Q: What does ML-r²SCAN give for amorphous Zr₀.₃₂Al₀.₂₉Hf₀.₂₆Ti₀.₁₃O₁.₈₆ (remark: a learned potential made the glass)?
A: The static dielectric constant is 18.4.

Task: estimate the ML-r²SCAN result for amorphous Hf36Al29Y26La9 oxynitride with 24% N (remark: a learned potential made the glass).
Answer: static dielectric constant 18.2

Q: What does ML-r²SCAN give for amorphous zirconium hafnium oxynitride (Hf/(Zr+Hf) = 0.39, N/(N+O) = 0.22) (remark: a learned potential made the glass)?
A: The static dielectric constant is 25.1.

Q: What does ML-r²SCAN give for amorphous Hf₀.₄₉Ti₀.₃₁Y₀.₂O₁.₉ (remark: a learned potential made the glass)?
A: The static dielectric constant is 21.7.

Q: What does ML-r²SCAN give for amorphous Hf₀.₆Si₀.₃₂Mg₀.₀₈O₁.₉₂ (remark: a learned potential made the glass)?
A: The static dielectric constant is 12.3.

Q: What does ML-r²SCAN give for amorphous Al₀.₆₂Hf₀.₂₂Sr₀.₀₉Ta₀.₀₇O₁.₆₄ (remark: a learned potential made the glass)?
A: The static dielectric constant is 11.9.

Q: What does ML-r²SCAN give for amorphous Ge₀.₄₅As₀.₁₁Te₀.₄₄ (remark: a learned potential made the glass)?
A: The static dielectric constant is 28.4.

Task: estimate the ML-r²SCAN result for amorphous Hf71Ba15Ta14 oxide (remark: a learned potential made the glass).
Answer: static dielectric constant 17.6